Estimates, from a fitted model

Columns: ML-estimated volume per atom [Å³]; ML-estimated incompressibility [gigapascals]
Sr3H14Mo3N2O16 11.3 34
Ga8Fe4Se 15.0 110
Ba6Mn2.4Ru0.6Cl2O12 18.3 61
Ce3N5P19 18.4 53
FePb2O3F 15.1 71
Ca4N3 18.1 80
monoclinic CuAgV2Si4O12 (C2/m) 11.0 140
KCr5O8 10.8 170
rhombohedral Sr3ScLaO6 (R-3c) 15.6 110
CsH4C3S3N3O 16.0 10
Hf2Y2CuTe2O14 12.7 130
K3MoO4Cl 21 25
Ag2Ge2Tb 19.4 90
Tb2Si3Pt 19.3 110
SmO2 13.4 170
Ce2P17 19.8 47